| crystal | space group | case | method | remark | result |
|---|---|---|---|---|---|
| MgHg3S4 | P-43m | P on S's site, in the growth that favours it most | ML-r2SCAN+rVV10 with HSE06 band edges | further charges may be stable | energy of defect formation with the Fermi level at the gap centre 1.6 eV |
| ZrTaAg | P4/nmm | - | ML-PBEsol + spin-orbit coupling | - | ρ(300 K) 25 μΩ cm |
| Pb solute in Ru at 450 K | - | - | ML-DFT (r2SCAN) | - | GB segregation free energy -1.0 eV |
| amorphous Te-Ge-Se (31 at.% Ge and 22 at.% Se, balance Te) | - | - | ML-r2SCAN+rVV10 | a learned potential made the glass | formation energy per atom 0.0 eV per atom |